Values estimated by a neural network for real and hypothetical materials (not first-principles results)

cesium bismuth cadmium telluride (CsBiCdTe3) in Cmcm, No. 63, (101)-oriented surface by ML-r²SCAN+rVV10 → surface energy σ 0.33 J m⁻²
K2Cu2PtS4 in C2/m, (010) surface by ML-r²SCAN+rVV10 → surface energy σ 0.60 J m⁻²
Ga7Cu3SbSe14 in P2221, (210) surface by ML-r²SCAN+rVV10 → surface energy σ 0.46 J m⁻²
NdNi2Ga intermetallic in P2_1/c, No. 14, (001)-oriented surface by ML-DFT (r2SCAN) → surface energy σ 1.40 J m⁻²
CoPtSbSe2 in Pnma, No. 62, (013)-oriented surface by ML-r²SCAN+rVV10 → surface energy σ 0.86 J m⁻²
calcium silver germanide (Ca3Ag4Ge4) in I-43m, No. 217, (100)-oriented surface by ML-DFT (PBEsol) → surface energy σ 0.88 J m⁻²
Mn3C2H in P-3m1, No. 164, (20-21)-oriented surface by ML-DFT (r2SCAN) → surface energy σ 1.56 J m⁻²
Ni2HfMg in Fm-3m, (110) surface by ML-DFT (r2SCAN) → surface energy σ 1.71 J m⁻²
Li3TiVZn19 intermetallic in P4/mmm, No. 123, (112)-oriented surface by ML-DFT (r2SCAN) → surface energy σ 1.09 J m⁻²
EuNiHg10Se4S8 in Cm, No. 8, (010)-oriented surface by ML-r²SCAN+rVV10 → surface energy σ 0.38 J m⁻²
LiBiS2 in P41212, (100) surface by ML-r²SCAN+rVV10 → surface energy σ 0.40 J m⁻²
V3Ta3Si2Ga in P-62m, No. 189, (10-10)-oriented surface by ML-DFT (r2SCAN) → surface energy σ 2.63 J m⁻²